Within ML-r2SCAN with HSE06 band edges, N vacancy in SrBe2WN4 in P1 (in the growth that favours it most) (remark: further charges may be stable) is found to have a defect formation energy E^f for a mid-gap Fermi level of 1.12 eV.
Within ML-r2SCAN+U, BaMnNb₈Te₂O₈ in R3c, No. 161 is found to have a predicted Eg of 0.00 eV.